Values estimated by a neural network for possibly hypothetical materials (not first-principles results).

Crystal  Theory  Remark  Result
R-3c ScBO3(10-11) on Ia-3 Sc2O3(100), fit 2  ML-r2SCAN+rVV10  this method failed a lab check  interfacial work of separation 1.97 J/m²
non-crystalline NbZrTaOx (Nb:Zr:Ta = 80:13:7)  ML-r²SCAN  a learned potential made the glass  static relative permittivity 23.3